# Machine-learning estimates for possibly hypothetical materials

ML-r2SCAN run on Ba₂Ag(AsO₄)₂ (space group P321, no. 150), at a temperature of 300 K finished: lattice thermal conductivity κl in the absence of isotopic disorder = 1.37 W m-1 K-1
ML-r²SCAN with hybrid band edges run on interface between TiO₀.₄₄N₁.₀₄ and GaN (remark: a learned potential made the glass; this method failed a lab check) finished: electron barrier height = -0.07 eV